Machine-learning estimates, not calculations

Compound & Symmetry & System & Theory & Result \\
\hline
beta-Ga2O3 & - & interstitial Cl atom paired with Y at a site normally held by Ga at nearest-neighbour distance & ML-predicted HSE06 & charge-neutral pair binding energy 0.38 eV \\
4H-SiC & P6$_3$mc, #186 & Be on the Si site complexed with vanadium at an interstitial site & surrogate HSE06 & pair binding energy (positive = bound) for $\mathrm{Be_{Si}}^{-2}$ + $\mathrm{vanadium_{i}}^{+2}$ → ($\mathrm{Be_{Si}}$-$\mathrm{vanadium_{i}}$)$^{0}$ 3.44 eV \\
beta-Si$_{3}$N$_{4}$ & P6$_{3}$/m & complex formed by vanadium at an interstitial site and Na at an interstitial site & estimated DFT-HSE06 & pair binding energy for (Na$_{i}$-vanadium$_{i}$)$^{+2}$ formed from Na$_{i}^{+1}$ + vanadium$_{i}^{+1}$ (isolated defects minus complex) -0.32 eV \\
wurtzite GaN & - & extra, interstitial Li atom paired with interstitial Mn & ML-estimated HSE06 & binding energy of the pair in charge state 0 0.29 eV \\